Surrogate-model predictions

4H-SiC, substitutional Bi on the Si site and one Au atom in place of a host C atom on neighbouring sites; ML-predicted HSE06 (remark: shallow levels aren't counted); thermodynamic charge transition level (-1/-2) from the valence band 2.32 eV
C [Fd-3m], interstitial O beside B substituting for C; estimated HSE06 (remark: shallow levels aren't counted); (0/-1) level measured from the valence band maximum 1.14 eV
HfZrO4 [Pc], Mg on Zr's site next to Mn on Zr's site, an ordered alloy; ML-HSE06 (remark: shallow levels aren't counted); (-1/-2) level measured from the valence band maximum 1.59 eV
wurtzite ZnO, Mn on the Zn sublattice and the Zn_i defect on neighbouring sites; ML-predicted HSE06 (remark: shallow levels aren't counted); ε(+2/+1) − E_V 2.15 eV
zircon, ZrSiO4, Br on the O sublattice paired with substitutional Ag on the Zr site at nearest-neighbour distance; surrogate HSE06 (remark: shallow levels aren't counted); location of ε(+1/0) above the valence band edge 0.67 eV
wurtzite GaN, C-on-N substitution directly beside the Cu_i defect; ML-estimated HSE06 (remark: shallow levels aren't counted); transition level above valence band (+1/0) 1.04 eV
monoclinic ZrO2 [P21/c], Mg at a Zr site beside B in place of one Zr atom; ML-predicted HSE06 (remark: shallow levels aren't counted); position of the 0/-1 level above the VBM 1.18 eV
zinc-blende GaP [F-43m], complex of silver on the gallium site and a P_i interstitial; ML-HSE06 (remark: shallow levels aren't counted); energy of the +1/0 transition above the valence band top 0.34 eV
α-quartz GeO2 [P3121], Cl on the O sublattice with B at a site normally held by Ge as its nearest neighbour; ML-predicted HSE06 (remark: shallow levels aren't counted); ε(+1/0) above the valence band maximum 0.58 eV
silicon, one Te atom in place of a host Si atom as a nearest neighbour of Pd at a site normally held by Si; estimated HSE06 (remark: shallow levels aren't counted); +1/0 ionization level above the VBM 0.69 eV
HfO2 [Pca21], nearest-neighbor pair of substitutional Y on the Hf sublattice and Se substituting for O; surrogate HSE06 (remark: shallow levels aren't counted); ε(+1/-1) above the valence band maximum 2.01 eV
c-In2O3, Ge_In-Cu_i complex; surrogate HSE06 (remark: shallow levels aren't counted); thermodynamic +3/+2 level above the valence band 1.11 eV
sapphire (Al2O3), C atom occupying an Al site next to a Fe atom at an interstitial site; ML-HSE06 (remark: shallow levels aren't counted); -1/-2 thermodynamic level (from VBM) 5.81 eV
rock-salt MgO, Sn occupying one Mg site and a single Sc atom replacing Mg side by side; ML-HSE06 (remark: shallow levels aren't counted); transition level above valence band (0/-1) 6.17 eV
C-type Y2O3, Ge occupying one Y site paired with S on the O sublattice at nearest-neighbour distance; estimated HSE06 (remark: shallow levels aren't counted); +5/+3 charge-state transition energy above the VBM 0.73 eV
germanium, interstitial Mn atom in the first coordination shell of one Te atom in place of a host Ge atom; ML-HSE06 (remark: shallow levels aren't counted); +2/+1 level, VBM-referenced 0.43 eV
β-Si3N4, I_N-Zn_Si pair; estimated HSE06 (remark: shallow levels aren't counted); (+2/+1) level measured from the valence band maximum 0.36 eV
zinc-blende InP, 1NN complex of As on the In sublattice with the Fe-on-In substitution; ML-predicted HSE06 (remark: shallow levels aren't counted); energy of the +2/+1 transition above the valence band top 0.15 eV
monoclinic Ga2O3, complex of the Mg-on-Ga substitution and Ta occupying one Ga site at nearest-neighbour separation; estimated HSE06 (remark: shallow levels aren't counted); (+2/+1) level measured from the valence band maximum 0.15 eV
2H-WS2 [P63/mmc], Zr on W's site next to a vacancy of W; estimated HSE06 (remark: shallow levels aren't counted); thermodynamic 0/-1 level above the valence band 0.07 eV
fluorite CaF2, Be_Ca-V_Ca complex; ML-HSE06 (remark: shallow levels aren't counted); transition level above valence band (-3/-4) 9.43 eV
h-BN [P63/mmc], Sc at a site normally held by B with a single Al atom replacing B as its nearest neighbour; estimated HSE06 (remark: shallow levels aren't counted); 0/-1 thermodynamic level (from VBM) 4.63 eV
wurtzite AlN [P63mc], Al on N's site next to a vacancy of Al; ML-HSE06 (remark: shallow levels aren't counted); location of ε(+3/+2) above the valence band edge 2.38 eV
rhombohedral LaAlO3, first-neighbour pair formed by a single Mg atom replacing Al and the Na_i defect; surrogate HSE06 (remark: shallow levels aren't counted); (+2/+1) level measured from the valence band maximum 0.11 eV
hafnon, HfSiO4, O vacancy beside Al in place of one Hf atom; ML-predicted HSE06 (remark: shallow levels aren't counted); -3/-4 ionization level above the VBM 7.11 eV
zinc-blende SiGe, Ga substituting for Ge next to a single S atom replacing Ge, an ordered alloy; estimated HSE06 (remark: shallow levels aren't counted); +1/0 level relative to the VBM 0.88 eV
zinc-blende CdTe [F-43m], C_Cd-Cd_i pair; ML-estimated HSE06 (remark: shallow levels aren't counted); E(+2/0) − E_VBM 1.23 eV